Estimates for ideal, clean interfaces

Ca2ZnN2 (001) deposited on SrMg2Bi2 (0001) | ML-estimated r²SCAN+rVV10 | ideal work of separation (W_sep) 0.9 J m-2
iridium oxide (100) deposited on Ti2InN (0001) | ML-estimated r²SCAN+rVV10 | ideal work of separation (W_sep) 6.36 J m-2
dititanium nitride (111) deposited on uranium trioxide (110) | ML-estimated r²SCAN+rVV10 (remark: this method failed a lab check: work of separation) | ideal work of separation (W_sep) 3.38 J m-2
CoGa (111) deposited on indium(I) iodide (010) | ML-estimated r²SCAN+rVV10 (remark: this method failed a lab check: work of separation) | ideal work of separation (W_sep) 1.6 J m-2
ruthenium (0001)/bismuth oxide (−101) (bismite structure) stack | ML-estimated r²SCAN+rVV10 (remark: this method failed a lab check: a work of adhesion's change between two substrates) | separation work 1.4 J m-2
diniobium carbide (100) deposited on tantalum digermanide (10-11) | ML-estimated r²SCAN+rVV10 | ideal work of separation (W_sep) 4.03 J m-2
P4mm BaTiO3(110) on I-42d CuInS2(110) | ML-estimated r²SCAN+rVV10 | ideal work of separation (W_sep) 1.19 J m-2
ruthenium dioxide (110) deposited on cubic cadmium selenide (100) | ML-estimated r²SCAN+rVV10 (remark: this method failed a lab check: work of separation) | ideal work of separation (W_sep) 1.23 J m-2
niobium arsenide (001) deposited on scandium disilicate (010) | ML-estimated r²SCAN+rVV10 (remark: this method failed a lab check: work of separation) | ideal work of separation (W_sep) 1.8 J m-2
magnesium tetraboride (100) deposited on RbNdSe2 (0001) | ML-estimated r²SCAN+rVV10 | ideal work of separation (W_sep) 0.56 J m-2
Fm-3m La(111) on Pnma Ni3B(010) | ML-estimated r²SCAN+rVV10 | ideal work of separation (W_sep) 4.11 J m-2
TiGa3 (112) deposited on copper tantalum telluride (100) | ML-estimated r²SCAN+rVV10 (remark: this method failed a lab check: work of separation) | ideal work of separation (W_sep) 0.9 J m-2